These notes report only estimates from a machine-learned model of what the named methods would give, not calculations or measurements. Some random noise has been added.

With surrogate DFT-r2SCAN, the segregation energy (negative when the best interface site is more stable than a site inside the semiconductor) for substitutional tin on the Si site at the interface of Si (110) with an overlayer of TiPt3 (relaxed from COD 1539263) (remark: an idealized interface) is -0.8 eV.
Q: What is the surrogate DFT-r2SCAN energy of segregation (dopant at the optimal interface site minus dopant in the semiconductor) for aluminum occupying one Si site at the plane of contact between Pd3B (relaxed from COD 1511295) and Si (001) (remark: an idealized interface)? A: -2.2 eV.
If you need the binding energy Eb for neutral pair from neutral constituents (positive = bound) for the (Ti_Si–Hf_i) defect complex in zircon-type HfSiO4, surrogate DFT-HSE06 gives 1.5 eV.
System: the (Re_{Ge} + Pd_{Ge}) complex in zinc-blende Si0.5Ge0.5 (ordered mixed crystal); functional: surrogate DFT-HSE06; E_b (neutral defects, energy cost of separating the pair): about 0.1 eV.
Evaluating the binding energy (positive if they attract) (between neutral defects) for a defect pair of a Li atom occupying a Ge lattice site and Ag in an interstitial position (Li_Ge–Ag_i) in α-quartz GeO2 (No. 152) with surrogate DFT-HSE06 gives about 5.8 eV.
For a complex of gold replacing germanium and aluminum replacing silicon ($\mathrm{Au_{Ge}}$–$\mathrm{Al_{Si}}$) in zinc-blende SiGe (F-43m, ordered alloy), we find the surrogate DFT-HSE06 pair binding energy for neutral pair from neutral constituents (positive if bound) to be 0.65 eV.
Using surrogate r2SCAN+rVV10, we find that the work of separation for the Sc (0001)/TaN-terminated Ta2N (11-21) interface with hydrogen at a coverage of 3/4 ML (remark: this method has passed no lab check, and failed one on pairs that react) is 3.2 J/m².
The binding energy (positive if they attract) (between neutral defects) that surrogate DFT-HSE06 assigns to Sr on Ga's site next to interstitial O in zinc-blende GaAs (F-43m) is 1.06 eV.
Q: What is the surrogate DFT-HSE06 E_bind for neutral pair from neutral constituents (> 0 is attractive) for substitutional La on the Zr site complexed with a Co interstitial in HfZrO4 (HZO) (Pc, chemically ordered alloy)? A: 4.77 eV.
According to surrogate DFT-r2SCAN, the energy of segregation (dopant at the optimal interface site minus dopant in the semiconductor) for one bismuth atom in place of a host Ge atom where Ca5Ge3 meets Ge (001) (remark: an idealized interface) equals about -1.3 eV.
What does surrogate DFT-HSE06 give for the binding energy (positive if they attract) (between neutral defects) of interstitial Mn neighboring interstitial vanadium in zinc blende Si$_{0.5}$Ge$_{0.5}$ (ordered alloy phase)? 1.3 eV.
The surrogate DFT-HSE06 functional places the binding energy (positive if they attract) (between neutral defects) for a cadmium–chromium defect pair (Cd$_\text{Si}$–Cr$_\text{Si}$) in zinc-blende SiGe (an ordered alloy) at 0.6 eV.
